Neural-network predictions for real and hypothetical materials

Task: estimate the ML-r2SCANh result for monoclinic (NH$_4$)$_2$MoO$_4$ [C2/m].
Answer: estimated band gap E$_g$ 5.20 eV

Q: What does ML-r2SCAN+rVV10 with HSE06 band edges give for FeCo(110) deposited on BaTiF$_6$(11$\bar{2}$0) (remark: this method failed a lab check)?
A: The electron injection barrier is 0.64 eV.

Task: estimate the ML-r²SCAN result for W$_{0.45}$Ni$_{0.38}$B$_{0.17}$ metallic glass (remark: a learned potential made the glass).
Answer: formation energy relative to the pure elements 0.11 eV atom⁻¹

Q: What does ML-HSE06 + SOC give for the In$_{0.5}$Ga$_{0.5}$P/In$_{0.125}$Al$_{0.625}$Ga$_{0.25}$As$_{0.5}$Sb$_{0.5}$ heterojunction, coherently strained to (001)-oriented InP (remark: this method failed a lab check)?
A: The conduction band offset E$_c$(In$_{0.125}$Al$_{0.625}$Ga$_{0.25}$As$_{0.5}$Sb$_{0.5}$) − E$_c$(In$_{0.5}$Ga$_{0.5}$P) is 0.54 eV.

Task: estimate the ML-r²SCAN result for a-ZnGaInO$_x$ (Zn:Ga:In = 71:17:12) (remark: a learned potential made the glass).
Answer: static relative permittivity ε$_r$ 12.7

Task: estimate the ML-r2SCAN with HSE06 band edges result for a F$_{O}$ center in orthorhombic Ba$_2$In$_2$O$_5$ [Ima2] (under the most favorable growth conditions for the defect) (remark: further charges may be stable).
Answer: formation energy (E$_F$ = E$_g$/2) -0.18 eV

Task: estimate the ML-r²SCAN result for a neutral V$_{Zn}$ center in rhombohedral Ni$_3$Zn$_4$ [R$\bar{3}$m] (Zn-rich limit).
Answer: formation energy E$_f$ 1.36 eV

Task: estimate the ML-r²SCAN result for the (001) surface of LaOs2Si2 [I4/mmm].
Answer: work function 2.04 eV

Task: estimate the ML-r2SCAN+rVV10 with HSE06 band edges result for the AlAs(110)/SiC(110) (F$\bar{4}$3m) heterointerface.
Answer: valence band offset E$_v$(AlAs) − E$_v$(SiC) 0.62 eV

Task: estimate the ML-r²SCAN result for NaNd5Si4ON10 [P1].
Answer: hole eff. mass 2.04 m_0

Task: estimate the ML-r2SCAN+rVV10 result for the cubic Si(310) surface [Im$\bar{3}$m].
Answer: work function 4.70 eV

Q: What does ML-r2SCAN with HSE06's shift give for amorphous Pd73Hf27 oxynitride with 18% N (remark: a learned potential made the glass; this method failed a lab check)?
A: The estimated optical band gap E$_g$ from the Tauc plot is 3.03 eV.

Q: What does ML-r2SCAN+rVV10 with HSE06 band edges give for a Ga$_{Sc}$ center in orthorhombic Sc$_2$GaAlTe$_6$ [Pmn2$_1$] (under the most favorable growth conditions for the defect) (remark: further charges may be stable)?
A: The formation energy (E$_F$ = E$_g$/2) is 0.40 eV.

Task: estimate the ML-r2SCAN+rVV10 result for the orthorhombic Cs$_2$SnBi$_2$(010) surface [Ibam] (from the bulk band edges).
Answer: ionisation energy 2.67 eV

Q: What does ML-r2SCAN+rVV10 give for amorphous Si45K35Na15Li5 oxide (remark: a learned potential made the glass)?
A: The volumetric mass density is 2.39 g cm⁻³.

Q: What does ML-r2SCAN+rVV10 with HSE06 band edges give for the TaC(100)/SnS$_2$ monolayer contact (remark: this method failed a lab check)?
A: The electron injection barrier is 0.14 eV.